Properties predicted by machine learning.

We ran ML-r2SCAN with HSE06's shift on non-crystalline Zn0.65Ge0.14Sn0.11W0.1O1.45 (remark: a learned potential made the glass; this method failed a lab check) and found that its estimated optical band gap (Tauc) is 3.24 eV.

When non-crystalline Sb0.43Nb0.4Ga0.17 is calculated with ML-r2SCAN with HSE06's shift (remark: a learned potential made the glass; this method failed a lab check), the estimated optical band gap (Tauc) is 1.84 eV.

When non-crystalline Ta0.65Ge0.35O2.33 is calculated with ML-r2SCAN with HSE06's shift (remark: a learned potential made the glass; this method failed a lab check), the estimated optical band gap (Tauc) is 4.91 eV.

We ran ML-r2SCAN with HSE06's shift on non-crystalline Si0.55Li0.31B0.14O1.47 (remark: a learned potential made the glass; this method failed a lab check) and found that its estimated optical band gap (Tauc) is 7.02 eV.

When amorphous Sn77Ga15Al8 oxide is calculated with ML-r2SCAN with HSE06's shift (remark: a learned potential made the glass; this method failed a lab check), the estimated optical band gap (Tauc) is 2.38 eV.

When non-crystalline Sn0.77Al0.13In0.06Zn0.04O1.86 is calculated with ML-r2SCAN with HSE06's shift (remark: a learned potential made the glass; this method failed a lab check), the estimated optical band gap (Tauc) is 2.37 eV.

We ran ML-r2SCAN with HSE06's shift on amorphous Ti84La16 oxide (remark: a learned potential made the glass; this method failed a lab check) and found that its estimated optical band gap (Tauc) is 4.12 eV.

We ran ML-r2SCAN with HSE06's shift on non-crystalline Te0.61Ge0.26As0.13 (remark: a learned potential made the glass; this method failed a lab check) and found that its estimated optical band gap (Tauc) is 0.60 eV.

We ran ML-r2SCAN with HSE06's shift on non-crystalline La0.54Ca0.36Ti0.1O1.37 (remark: a learned potential made the glass; this method failed a lab check) and found that its estimated optical band gap (Tauc) is 4.60 eV.

We ran ML-r2SCAN with HSE06's shift on amorphous Nb58Si26Al16 oxide (remark: a learned potential made the glass; this method failed a lab check) and found that its estimated optical band gap (Tauc) is 4.39 eV.

When non-crystalline Te0.85Ge0.12Se0.03 is calculated with ML-r2SCAN with HSE06's shift (remark: a learned potential made the glass; this method failed a lab check), the estimated optical band gap (Tauc) is 0.56 eV.

We ran ML-r2SCAN with HSE06's shift on amorphous P24Sb26As50 (remark: a learned potential made the glass; this method failed a lab check) and found that its estimated optical band gap (Tauc) is 0.53 eV.

When amorphous As35Ag11Se54 is calculated with ML-r2SCAN with HSE06's shift (remark: a learned potential made the glass; this method failed a lab check), the estimated optical band gap (Tauc) is 1.17 eV.

When non-crystalline Te0.41In0.3Ge0.29 is calculated with ML-r2SCAN with HSE06's shift (remark: a learned potential made the glass; this method failed a lab check), the estimated optical band gap (Tauc) is 0.28 eV.

When amorphous Si76B19Al5 oxynitride with 17% N is calculated with ML-r2SCAN with HSE06's shift (remark: a learned potential made the glass; this method failed a lab check), the estimated optical band gap (Tauc) is 6.00 eV.

When non-crystalline Li0.53Sb0.24Te0.23 is calculated with ML-r2SCAN with HSE06's shift (remark: a learned potential made the glass; this method failed a lab check), the estimated optical band gap (Tauc) is 1.51 eV.